All results below come from a machine-learned surrogate that estimates what the named method would give; none is a calculation or measurement. Some random noise has been added.

Surrogate HSE06 puts the binding energy (drop in energy from two distant neutral defects to one neutral pair) for germanium with interstitial Cr sitting right next to one O atom in an interstitial position at 0.8 eV.
Evaluating the interfacial segregation energy for interstitial Ag in the interfacial region of TaIr3/Si(001) (remark: an idealized interface) with surrogate r2SCAN gives -1.7 eV.
We consider substitutional Be on the Ge site at the interface between FeGe (FeSi type) and Ge(001) (remark: an idealized interface), for which the surrogate r2SCAN bulk-to-interface transfer energy (dopant energy at the best interface site minus that in the semiconductor) is -1.0 eV.
The surrogate r2SCAN+rVV10 functional places the relaxed separation work for Sn(100)/rock salt-type VN(001) with 9.3 atoms of B per square nanometre between film and substrate (remark: this method has passed no lab check, and failed one on pairs that react) at about 1.46 J/m².
Property: pair dissociation energy (energy needed to split the neutral pair into isolated neutral defects); system: SnO2 with H occupying one O site sitting right next to the Hf-on-Sn substitution; surrogate HSE06 value: 0.2 eV.
Surrogate r2SCAN interface segregation energy (lowest-energy interface site minus semiconductor bulk site) for amorphous HfO1.22N0.52 on SiGe(001) with Se on a host lattice site at the interface (remark: an idealized interface; a learned potential made the glass): -1.32 eV.
The surrogate r2SCAN best-site segregation energy (interface minus semiconductor interior) for Co at an interstitial site at an interface site in the Hf5Si3/Ge(110) stack (remark: an idealized interface) is -3.0 eV.
Density functional theory with surrogate r2SCAN puts the minimum segregation energy (interface minus semiconductor interior, at the most favourable site) for the Ti_i defect in the interfacial region of Ti3Pt5 (relaxed from COD 1522192)/Si(111) (remark: an idealized interface) at about -1.97 eV.
If you need the neutral-state binding energy for the Na_i defect in the first coordination shell of a vacancy left by a missing O atom in quartz-type GeO2, surrogate HSE06 gives about 2.3 eV.
When the Al3Sc(111)/rutile-type MgF2(110) interface with 5.9e14 atoms/cm² of Mg (remark: not checked against measurements) is treated with surrogate r2SCAN, the relaxed work of separation (impurity left on the energetically preferred surface) is 0.6 J/m².
The short answer is that the surrogate HSE06 neutral-pair binding energy (positive when the pair is more stable than its separate neutral parts) for SiGe with Pt substituting for Ge sitting right next to one Li atom in place of a host Ge atom is 0.4 eV.
At the surrogate HSE06 level, the interstitial trapping energy for germanium containing the Hf_i defect attached to a vacancy decorated with two Zn on adjacent substitutional sites (remark: all defects neutral) is about 2.15 eV.
For Cr at a site normally held by Cu and an extra Mo atom between lattice sites in adjacent positions in the Cu2O (Pn-3m) lattice, the surrogate HSE06 pair binding strength (energy by which the neutral pair lies below its separate neutral constituents) is 2.24 eV.
Surrogate HSE06 puts the pair stabilization energy (energy saved by combining two neutral defects into a neutral complex) for a vacancy left by a missing Ce atom and the F-on-O substitution side by side in fluorite CeO2 at 2.5 eV.
Entry for an interstitial O atom added to a vacancy with one S on neighbouring lattice sites in silicon (remark: all defects neutral): surrogate HSE06 interstitial trapping energy = 2.5 eV.
